Estimates, from a fitted model

For each compound: ML-estimated elastic constant C44 [GPa]; ML-estimated polycrystalline Young's modulus [GPa]
Rh0.9Sb0.1: 125 280
Sr3MnO7Ir: 57 148
intermetallic LaMoV: 19.1 71
intermetallic ScNbTi: 30.1 88
Heusler GaFeNi2: 113 118
Ag3LiCr2O8: 14.2 44.6
TiVCd2MoAu2: 61 143
intermetallic Li1.8Zn0.2Al20.2: 37.1 93
intermetallic Rh54V23Al23: 114 238
C5Ge2: 184 477
intermetallic CoCu: 98 164
strontium thulium hydride SrTmH5: 31.0 96
Ba0.92Co0.08F2: 24.3 64
SeF6: 2.46 10.6
Eu3Cu2Sb3O14: 67 171
Tm2Ni8Au3: 70 174
cesium titanium bromide Cs7Ti2Br15: 4.87 14.3
intermetallic Nb2.66Sr0.34: 25.8 97
aluminum cobalt boride Al0.1Co2B0.9 (I4/mcm): 117 266
intermetallic Tb0.9Ca0.1: 22.2 44.7
Mo5GeB2: 163 361
intermetallic Li2NbGa: 56 88
P6422 VGe2: 102 255
magnesium aluminum silicide Mg5Al2Si4: 36.7 97